{"formula": "amorphous Si59Sb41", "xc": "an ML model of a learned potential", "dens. [g/cc]": 4.53}
{"formula": "La4GeTe3", "sg": "Pm-3m", "xc": "ML-DFT-r2SCAN", "electron-phonon resistivity at 300 K [μΩ·cm]": 30.4}
{"formula": "amorphous SiO2/HfO2 with an oxide layer of 50% Nb and 50% Tl", "xc": "ML-DFT-r2SCAN", "remark": "a learned potential made the glass; this method failed a lab check; the HfO2 is largely crystalline", "change in threshold voltage [V]": -0.640}
{"formula": "Si0.89Al0.11OxNy glass (N/(N+O) = 0.32)", "xc": "ML-r2SCAN with HSE06's shift", "remark": "a learned potential made the glass; this method failed a lab check", "predicted Tauc gap energy E_T [eV]": 5.57}
{"formula": "Ir3Ru2Sb5Te5", "sg": "Pc", "case": "(10-1) surface plane", "xc": "ML-r2SCAN+rVV10", "IP [eV]": 4.95}
{"formula": "β-(Al0.75In0.25)2O3/β-AlIn0.25Ga0.75O3 heterostructure, coherently strained to (−201)-oriented β-Al0.75Ga1.25O3", "xc": "an ML model of a dielectric-dependent hybrid + spin-orbit coupling", "remark": "this method failed a lab check", "CBO (β-AlIn0.25Ga0.75O3 − β-Al1.5In0.5O3) [eV]": -0.34}
{"formula": "Si0.73Y0.27OxNy glass (N/(N+O) = 0.32)", "xc": "ML-DFT-HSE06", "remark": "a learned potential made the glass", "predicted bandgap with tail states [eV]": 4.58}
{"formula": "Ni3CaSe4", "sg": "Cmcm", "xc": "ML-GW (G0W0@r2SCAN)", "predicted bandgap [eV]": 0.43}